We used a machine-learned model to estimate what the named method would give for every value below; these are not calculations or measurements. Some random noise has been added.

Entry for Ru(0001)/rhombohedral perovskite-type LaAlO3(10-10) with S at 0.46 monolayer coverage between film and substrate (remark: this method failed a lab check: a work of adhesion's change between two substrates): ML-estimated r2SCAN+rVV10 relaxed separation work = 0.51 J/m².
Checked the ML-estimated r2SCAN segregation energy (minimum dopant energy over interface sites minus its energy within the semiconductor) for the S interstitial at an interface site in the Ca (fcc)/Si(111) stack (remark: an idealized interface) and got about -4.75 eV.
At the ML-estimated r2SCAN+rVV10 level, the relaxed work of separation (impurity left on the energetically preferred surface) for Pd(111) on WC-ended W2C(110) (ζ-Fe2N structure) with 1.0e15 atoms/cm² of C trapped beneath the film (remark: this method has passed no lab check, and failed one on pairs that react) is about 2.9 J/m2.
The relaxed work of separation for Au(001) on NaCl(001) (rock salt structure) with 11.6 atoms/nm² of O between them (remark: not checked against measurements), according to ML-estimated r2SCAN, is 0.04 J/m².
If ML-estimated r2SCAN+rVV10 is used for an overlayer of Ir(111) on PtCoO2(11-20) (delafossite structure) with P at a coverage of 0.28 ML at the buried interface (remark: this method has passed no lab check, and failed one on pairs that react), the resulting relaxed separation work (lower of the values for leaving the impurity on the film or on the substrate) is 1.5 J/m2.
For germanium with the As-on-Ge substitution sitting right next to Li occupying one Ge site, the pair dissociation energy (energy needed to split the neutral pair into isolated neutral defects) at the ML-estimated HSE06 level of theory is 1.79 eV.
The ML-estimated HSE06 functional places the capture energy (drop in energy on adding one neutral interstitial to the neutral cluster) for a vacant site bordered by two B in substitutional positions in silicon with an interstitial Ni atom attached at 3.0 eV.
Next is Fe at an interstitial site located at the SiGe(001)/Pd (fcc) boundary (remark: an idealized interface), where ML-estimated r2SCAN puts the segregation energy (dopant energy at the best interface site minus that inside the semiconductor) at -1.3 eV.
What does ML-estimated r2SCAN give for the interfacial work of separation of TaN-ended ε-TaN-type TaN(11-21) covered first with an amount of C equivalent to 1.56 ML and then with Pb(001) (remark: not checked against measurements)? 0.0 J/m².
Note that the ML-estimated HSE06 neutral-state binding energy for one Cr atom in an interstitial position and an extra Nb atom between lattice sites side by side in SnO (P4/nmm) is -0.3 eV.
Method: ML-estimated HSE06; property: pair binding strength (energy by which the neutral pair lies below its separate neutral constituents); structure: SiC (F-43m) containing a single Co interstitial and the Sb-on-C substitution as nearest neighbours; value: 0.4 eV.
The ML-estimated HSE06 value of the defect-pair binding energy (all species neutral, positive for attraction) for the Mn interstitial with Zn occupying one Si site as its nearest neighbour in SiGe is about 1.9 eV.
For a system consisting of a complex of an extra Ta atom on the monolayer and one Ba atom in place of a host W atom at nearest-neighbour separation in monolayer WS2 (remark: all defects neutral), the ML-estimated HSE06 binding energy is 7.68 eV.
In ML-estimated r2SCAN, the segregation energy per atom (most stable interface position minus a position inside the semiconductor) associated with the In_Si substitutional defect at the boundary between Si(001) and a film of PtGe (remark: an idealized interface) is about -1.1 eV.
With exchange and correlation described by ML-estimated r2SCAN+rVV10, the work of separation (relaxed separated slabs minus the joined interface, per unit area, with the impurity on its preferred side) for WO3(010) (monoclinic tungsten trioxide structure) covered first with 3.6e14 atoms/cm² of F and then with Pt(001) (remark: this method failed a lab check: a work of adhesion's change between two substrates) is 1.02 J/m².
ML-estimated HSE06 | the first-neighbour pair formed by one S atom in an interstitial position and Mn substituting for Si in SiGe | pair dissociation energy (energy needed to split the neutral pair into isolated neutral defects) | about 1.8 eV
